compound, functional, remark, valence band step from BaHf0.75Sn0.25O3 to KTa0.5Nb0.5O3 [eV]
KNb0.5Ta0.5O3/BaSn0.25Hf0.75O3 (substrate: Sr0.5Pb0.5Hf0.5Sn0.5O3(001)), an ML model of a dielectric-dependent hybrid+SOC, this method failed a lab check, 0.54